Within ML-r2SCAN+rVV10, cubic ZnS (110) covered by trigonal ZrS2 (0001) is found to have an interface dipole Δ of -0.12 eV. Cm InGa3N4(010) [wurtzite (11-20)] on Cmc21 Bi2SiO5(110), fit 2 was studied in ML-r2SCAN+rVV10, where its interface dipole Δ equals 1.42 eV. Within ML-r2SCAN+rVV10, Pnma GeS(100) on Fm-3m KCl(100) is found to have an interface dipole Δ of 0.43 eV. cubic Rb2TeCl6 (111) covered by hexagonal CaIn2P2 (0001) was studied in ML-r2SCAN+rVV10, where its interface dipole Δ equals 0.36 eV. R-3m RbTbS2(10-14) on Pnma MoO3(100) was studied in ML-r2SCAN+rVV10, where its interface dipole Δ equals -1.72 eV. Within ML-r2SCAN+rVV10, tetragonal MgF2 (100) covered by rhombohedral BaGeF6 (11-20), fit 2 is found to have an interface dipole Δ of -0.89 eV. R-3m Sb(0001) on F-43m NbFeSb(100) was studied in ML-r2SCAN+rVV10, where its interface dipole Δ equals 0.67 eV. orthorhombic Te2SO7 (010) covered by trigonal CuScS2 (11-20) was studied in ML-r2SCAN+rVV10, where its interface dipole Δ equals 0.25 eV. Within ML-r2SCAN+rVV10, tetragonal LaCuOS (001) covered by hexagonal LiO (11-20) is found to have an interface dipole Δ of -0.96 eV. Within ML-r2SCAN+rVV10, spinel MgIn2S4 (100) covered by D03 LaMg3 (110) is found to have an interface dipole Δ of -1.32 eV. Within ML-r2SCAN+rVV10, tetragonal PtS (101) covered by cubic KMgF3 (100) is found to have an interface dipole Δ of -0.78 eV. Within ML-r2SCAN+rVV10, cubic SrF2 (111) covered by orthorhombic YAlO3 (100) is found to have an interface dipole Δ of 1.08 eV. tetragonal Ba3In2O6 (001) covered by cubic SrF2 (110) was studied in ML-r2SCAN+rVV10, where its interface dipole Δ equals -0.21 eV. rocksaline MgMoN2 (10-12) covered by cubic GaAs (110) was studied in ML-r2SCAN+rVV10, where its interface dipole Δ equals 0.06 eV. NiV2 (100) (Pa-3) covered by orthorhombic PtSi (101) was studied in ML-r2SCAN+rVV10, where its interface dipole Δ equals 1.07 eV. Within ML-r2SCAN+rVV10, tetragonal MgF2 (110) covered by tetragonal SrO2 (001) is found to have an interface dipole Δ of -0.50 eV. tetragonal CaO2 (001) covered by orthorhombic NiGe (101) was studied in ML-r2SCAN+rVV10, where its interface dipole Δ equals 0.03 eV. Within ML-r2SCAN+rVV10, cubic Li2Se (110) covered by α-Pt2Si (112) is found to have an interface dipole Δ of 1.61 eV. tetragonal CuInS2 (101) covered by cubic Cu3Au (100) was studied in ML-r2SCAN+rVV10, where its interface dipole Δ equals -0.52 eV. Within ML-r2SCAN+rVV10, Pmc21 InGaN2(100) [wurtzite (11-20)] on Fm-3m LaP(100) is found to have an interface dipole Δ of 0.84 eV. hexagonal MoSe2 (0001) covered by scheelite-type CaZnF4 (112), fit 2 was studied in ML-r2SCAN+rVV10, where its interface dipole Δ equals 0.28 eV. Within ML-r2SCAN+rVV10, α-Li3N (10-10) covered by hexagonal Dy (10-10) is found to have an interface dipole Δ of 2.36 eV. Within ML-r2SCAN+rVV10, I41/amd Mg2NF(001) on R-3m B(01-12) is found to have an interface dipole Δ of -2.50 eV. orthorhombic RuSb2 (110) covered by cubic CdS (110) was studied in ML-r2SCAN+rVV10, where its interface dipole Δ equals 0.55 eV.